Learned estimates of DFT results for known or invented materials (not calculations).

NaLiTe (P4/nmm, #129), diffusion of interstitial Li, ion charge: 1, path: the easiest
functional: ML-HSE06 on a learned potential's paths
migration barrier: 0.3 eV

AlAs1−xSbx (x = 0.4375)/CdTe on GaSb(001)
functional: ML-HSE06 with spin–orbit coupling
remark: this method failed a lab check
hole barrier from the first layer into the second: 0.0 eV

ErCrFeSn2 (P4/nmm)
functional: ML-PBEsol
bulk modulus: 101 GPa

Al2O3–HfO2–SiO2 glass (66.7 mol% Al2O3, 18.3 mol% HfO2, 15 mol% SiO2)
functional: ML-r²SCAN+rVV10
remark: a learned potential made the glass
formation energy: -3.3 eV/atom